Machine-learning estimates for possibly hypothetical materials (not first-principles results).

ML-r²SCAN run on Y₃Ni₄ (space group C2/m) finished: Young modulus = 76 GPa
ML-r2SCAN+U run on SrMnGeO₅ (space group C2/m) finished: Young modulus = 174 GPa